# Approximate values from a learned model for real and hypothetical materials

[an ML model of a learned potential] amorphous As12Si7S81: dens. = 2.16 g cm⁻³
[an ML model of a learned potential] amorphous As18Sn13Si11Se58: dens. = 4.26 g cm⁻³
[an ML model of a learned potential] non-crystalline Ga6Te16S78: dens. = 2.96 g cm⁻³
[an ML model of a learned potential] non-crystalline 29.4Al2O3·52.9SiO2·17.6Ta2O5: dens. = 3.73 g cm⁻³
[an ML model of a learned potential] non-crystalline Ge31Sb4Se65: dens. = 4.13 g cm⁻³
[an ML model of a learned potential] non-crystalline 42.2La2O3·43.8SiO2·14.1Sc2O3: dens. = 5.00 g cm⁻³
[an ML model of a learned potential] non-crystalline 69.3SiO2·20.3Y2O3·6.5Al2O3·3.9Sc2O3: dens. = 3.35 g cm⁻³
[an ML model of a learned potential] non-crystalline Si12Te24Se64: dens. = 4.24 g cm⁻³
[an ML model of a learned potential] non-crystalline Al0.39Te0.35La0.26O1.436N0.16: dens. = 4.69 g cm⁻³
[an ML model of a learned potential] non-crystalline As30Sb7S63: dens. = 3.09 g cm⁻³
[an ML model of a learned potential] amorphous As78Ta15Ti7 oxide: dens. = 4.19 g cm⁻³
[an ML model of a learned potential] non-crystalline Sn32Si18Te23Se27: dens. = 4.77 g cm⁻³